At the ML-r²SCAN+rVV10 level, the (310) surface plane of CoTaLa [C2/m] shows a work function of 3.31 eV.
At the ML-DFT-r2SCAN level, the (10-10) surface of WNi2 [P63/mmc] shows a work function of 4.88 eV.